These calculated values have been blurred a little, so none is exact

approximate DFT-HSE06 predicts that a Te vacancy paired with interstitial H in cadmium telluride has a binding energy (positive if they attract) (v_Te(0) + H_i(-1) → v_Te–H_i(-1)) of 1.22 eV.
approximate DFT-HSE06 gives Sn replacing In paired with an O vacancy in bixbyite indium oxide a transition level below conduction band (+3/+1) of 0.46 eV.